a film of Ag₂BaSnSe₄(001) on InAs(111)A was studied in ML-r2SCAN+rVV10 (remark: this method failed a lab check), where its interface separation energy equals 0.86 J m-2. Within ML-r2SCAN+rVV10, Te1 Ti2 [P4/nmm] is found to have a G of 34.8 GPa. Within ML-G0W0 with spin-orbit coupling, Ba2 O6 Sb1 Y1 [Fm3̄m] is found to have an estimated band gap Eg of 6.47 eV. a film of hexagonal C(0001) on cubic PbTiO₃(100) was studied in ML-r2SCAN+rVV10 (remark: this method failed a lab check), where its interface separation energy equals 0.43 J m-2. La5 O2 Rh1 Se1 Te4 [P1] was studied in ML-r2SCAN+rVV10 (remark: without LO-TO splitting), where its top zone-centre optical mode equals 374 cm^-1. Within ML-r2SCAN+U and HSE06, C1 Fe1 O4 Tl1 [R3] is found to have a high-frequency relative permittivity of 4.10. As1 Mg3 Se2 [P3̄m1] was studied in ML-r2SCAN, where its G equals 35.0 GPa. Within ML-r2SCAN+rVV10 with HSE06 band edges, Ir(001) in contact with KTaO₃(110) (cubic perovskite type) is found to have a Schottky barrier height for electrons of 0.20 eV. Al1 Co3 Ga1 In1 Mg7 [P2/m] was studied in ML-r2SCAN, where its E_f equals -0.02 eV/atom. Within ML-RPBE, the (21-30) surface of Ta3B12Os9W2 [P-6] is found to have an O adsorption energy (RPBE) of -1.38 eV. Pnma CaZrO3(010) on R-3m Ba2NF(10-14) was studied in ML-r2SCAN+rVV10 (remark: this method failed a lab check), where its interface separation energy equals 2.68 J m-2. Within ML-r2SCAN, Hf and Ti on each other's sites in HfTi5 [P6/mmm] (charge: 0) is found to have an E_f (close antisite pair) of 0.22 eV. Within ML-r2SCAN, Cd1 F6 Te1 [R3̄] is found to have an estimated band gap Eg of 3.77 eV. Si(100) covered by BiInO₃(100) was studied in ML-r2SCAN+rVV10 with HSE06 band edges, where its valence-band edge of the film above that of the substrate equals -1.98 eV. Within ML-r2SCAN+rVV10, amorphous (Al₀.₉₃Ga₀.₀₇)₂O₃ (remark: a learned potential made the glass) is found to have a Young's modulus of 162 GPa. amorphous Ge94Sr6 oxide was studied in ML-r2SCAN (remark: a learned potential made the glass), where its estimated energy gap including band tails equals 3.54 eV. Al1 Mg1 Sr1 [P4/nmm] was studied in ML-r2SCAN, where its ħω_p equals 3.97 eV. a Td-WTe₂ contact to 1L-SnSe₂ was studied in ML-r2SCAN+rVV10 with HSE06 band edges (remark: this method failed a lab check), where its Schottky barrier height for electrons equals 0.21 eV. A vacancy on the In sublattice (VIn) in Cl2 In1 Re3 Se4 [P1̄] (under the most favorable growth conditions for the defect) was studied in ML-r2SCAN+rVV10 with HSE06 band edges (remark: further charges may be stable), where its formation energy with the Fermi level at midgap equals 0.12 eV. Within ML-r2SCAN+U, Sr2UMnNbV3O16 [P-1] (at 300 K) is found to have a κL (isotopically pure) of 1.93 W/mK. Within ML-r2SCAN, an interstitial H atom (Hᵢ) in Ba1 Co1 O5 Sb1 [C2/c] (remark: further charges may be stable) is found to have a charge-state transition level (+1/0) referenced to the VBM of 2.28 eV. As2 Mo1 O6 [P1] was studied in ML-r2SCANh, where its E_f equals -1.58 eV/atom. In on Ca's site in Ca6Mg4Sn2Ge3O20 [P21/c] was studied in ML-r2SCAN with HSE06 band edges (remark: further charges may be stable), where its charge-state transition level (0/-1) referenced to the VBM equals 4.17 eV. ordered Sr₀.₂₅Ca₀.₇₅Cu [R3̄] was studied in ML-r2SCAN+rVV10, where its G equals 15.8 GPa.